Estimated by a model fitted to DFT

tetragonal BaS3 (100) covered by tetragonal NbTe4 (100); estimated r²SCAN+rVV10 (remark: this method failed a lab check: work of separation); work of separation 0.4 J/m²
palmierite-type Ba3V2O8 (0001) covered by tetragonal Ti3Ge (101); estimated r²SCAN+rVV10 (remark: this method failed a lab check: work of separation); work of separation 1.3 J/m²
C2/c BiO2(111) on P63/mmc WSe2(0001); estimated r²SCAN+rVV10; work of separation 0.4 J/m²
rhombohedral GeTe (11-20) covered by orthorhombic Fe3Al2Si4 (001); estimated r²SCAN+rVV10 (remark: this method failed a lab check: work of separation); work of separation 1.9 J/m²
hexagonal CdS (11-20) covered by TiSi2 (010) (Cmcm); estimated r²SCAN+rVV10 (remark: this method failed a lab check: work of separation); work of separation 1.5 J/m²
tetragonal TbPO4 (100) covered by α-Ti2Se (010); estimated r²SCAN+rVV10 (remark: this method failed a lab check: work of separation); work of separation 1.5 J/m²
orthorhombic TcP3 (100) covered by cuprite Cu2O (111); estimated r²SCAN+rVV10; work of separation 1.8 J/m²
C2/c ZnSiO3(110) on Pbcn AlTaO4(010); estimated r²SCAN+rVV10; work of separation 1.1 J/m²
stannite-type Cu2CdGeTe4 (001) covered by trigonal Mg3Sb2 (10-11); estimated r²SCAN+rVV10; work of separation 0.6 J/m²
Pm-3m ScRh3(110) on I4/mcm Ni2B(101); estimated r²SCAN+rVV10; work of separation 4.4 J/m²
body-centered cubic W (110) covered by cubic ScB12 (110); estimated r²SCAN+rVV10; work of separation 4.8 J/m²
tetragonal WB (001) covered by cubic Sc3InN (111); estimated r²SCAN+rVV10; work of separation 3.9 J/m²
trigonal Nd2O2S (0001) covered by full-Heusler Co2FeAl (111); estimated r²SCAN+rVV10 (remark: this method failed a lab check: work of separation); work of separation 2.3 J/m²
α-Ti3AlC2 (0001) covered by MgCu2-type ZrW2 (110); estimated r²SCAN+rVV10; work of separation 4.3 J/m²
monoclinic Al2O3 (100) covered by tetragonal AlInP2 (100) [zincblende (110)]; estimated r²SCAN+rVV10; work of separation 0.4 J/m²
B35 CoSn (10-10) covered by body-centered cubic W (100); estimated r²SCAN+rVV10; work of separation 4.2 J/m²